Surrogate-model predictions

{"formula": "ZrHfO4", "sg": "Pc, #7", "case": "Y incorporated on the Hf sublattice paired with a Cu interstitial defect, an ordered alloy", "xc": "ML-predicted HSE06 hybrid DFT", "remark": "shallow levels aren't counted", "trap level Et − Ev (+1/0) [eV]": 2.51}
{"formula": "baddeleyite-type HfO2", "case": "Ta incorporated on the Hf sublattice paired with Ti incorporated on the Hf sublattice", "xc": "surrogate HSE06 hybrid DFT", "remark": "shallow levels aren't counted", "trap level Et − Ev (-1/-2) [eV]": 5.28}
{"formula": "3C-SiC", "sg": "F-43m", "case": "vacancy of Si next to interstitial Cr", "xc": "ML-HSE06 hybrid DFT", "remark": "shallow levels aren't counted", "trap level Et − Ev (+2/+1) [eV]": 0.79}
{"formula": "monoclinic ZrO2", "sg": "P21/c", "case": "Cd on Zr's site next to Mo on Zr's site", "xc": "estimated HSE06 hybrid DFT", "remark": "shallow levels aren't counted", "acceptor ionization energy (0/-1) [eV]": 3.18}
{"formula": "ceria (CeO2)", "sg": "Fm-3m, #225", "case": "Al incorporated on the Ce sublattice paired with a Be interstitial defect", "xc": "surrogate HSE06 hybrid DFT", "remark": "shallow levels aren't counted", "trap level Et − Ev (+2/+1) [eV]": 0.61}
{"formula": "alpha-Al2O3", "sg": "R-3c", "case": "Si on Al's site next to Te on O's site", "xc": "ML-estimated HSE06 hybrid DFT", "remark": "shallow levels aren't counted", "trap level Et − Ev (+2/+1) [eV]": 1.53}
{"formula": "rutile SnO2", "case": "Ca incorporated on the Sn sublattice paired with Li incorporated on the Sn sublattice", "xc": "estimated HSE06 hybrid DFT", "remark": "shallow levels aren't counted", "trap level Et − Ev (-2/-3) [eV]": 2.11}
{"formula": "β-Ga2O3", "sg": "C2/m, #12", "case": "C incorporated on the Ga sublattice paired with interstitial Ga", "xc": "ML-estimated HSE06 hybrid DFT", "remark": "shallow levels aren't counted", "trap level Et − Ev (+1/0) [eV]": 3.85}